Properties predicted by machine learning:

When orthorhombic La2In3Ga (Fmmm) is calculated with ML-r2SCAN meta-GGA, the lowest plasma frequency is 3.17 eV.

We ran ML-r2SCAN meta-GGA on orthorhombic Sr5Ni4 (Pnn2) and found that its lowest plasma frequency is 1.44 eV.

When monoclinic Sc2Pd2Ga3Mg (Cm) is calculated with ML-r2SCAN meta-GGA, the lowest plasma frequency is 3.48 eV.

When tetragonal MgTaPd14 (P4/mmm) is calculated with ML-r2SCAN meta-GGA, the lowest plasma frequency is 3.56 eV.